crystal  functional  remark  electron barrier [eV]
Nb3Ga on Ga2AsSb(001)  ML-r²SCAN with HSE06 band edges  this method failed a lab check  0.1
Ti2In5 on AlN(0001)  ML-r²SCAN with HSE06 band edges  this method failed a lab check  2.5
GaN(000-1) with a TaNi2 overlayer  ML-r²SCAN with HSE06 band edges  this method failed a lab check  1.0
O-terminated diamond(100) with a RhSb overlayer  ML-r²SCAN with HSE06 band edges  this method failed a lab check  2.9
ZnO(000-1) with a NbO overlayer  ML-r²SCAN with HSE06 band edges  this method failed a lab check  0.2
H-terminated diamond(100) with a Ti3Ir overlayer  ML-r²SCAN with HSE06 band edges  this method failed a lab check  4.5
Si(100) with an YRh2 overlayer  ML-r²SCAN with HSE06 band edges  this method failed a lab check  0.5
Si(111) with a HfRh overlayer  ML-r²SCAN with HSE06 band edges  this method failed a lab check  0.5
diamond(111) with a Cr3Si overlayer  ML-r²SCAN with HSE06 band edges  this method failed a lab check  4.0
InGaAs2(110) with a RhTe overlayer  ML-r²SCAN with HSE06 band edges  this method failed a lab check  0.0
SiGe(110) with a TiB2 overlayer  ML-r²SCAN with HSE06 band edges  this method failed a lab check  0.6
InGaP2(110) with a V2AlC overlayer  ML-r²SCAN with HSE06 band edges  this method failed a lab check  0.6
SiGe(110) with a Nb4N5 overlayer  ML-r²SCAN with HSE06 band edges  this method failed a lab check  0.8
ZnSe(001) with a NiB overlayer  ML-r²SCAN with HSE06 band edges  this method failed a lab check  1.1
InGaP2(001) with a Ca2N overlayer  ML-r²SCAN with HSE06 band edges  this method failed a lab check  0.6
InAlAs2(110) with a ZrZn2 overlayer  ML-r²SCAN with HSE06 band edges  this method failed a lab check  0.4
Ru2P on AlGaN2(0001)  ML-r²SCAN with HSE06 band edges  this method failed a lab check  1.7
InP(100) with a Fe3Sn overlayer  ML-r²SCAN with HSE06 band edges  this method failed a lab check  0.3
CdTe(001) with a NbPt2 overlayer  ML-r²SCAN with HSE06 band edges  this method failed a lab check  0.6
GaN(000-1) with a MgB2 overlayer  ML-r²SCAN with HSE06 band edges  this method failed a lab check  0.1
Y2Au on 6H-SiC(0001)  ML-r²SCAN with HSE06 band edges  this method failed a lab check  1.0
4H-SiC(0001) with a Ti2Ga overlayer  ML-r²SCAN with HSE06 band edges  this method failed a lab check  0.9
Pt2Ge on AlGaAs2(001)  ML-r²SCAN with HSE06 band edges  this method failed a lab check  1.0
ZnO(10-10) with a TaNi3 overlayer  ML-r²SCAN with HSE06 band edges  this method failed a lab check  -0.1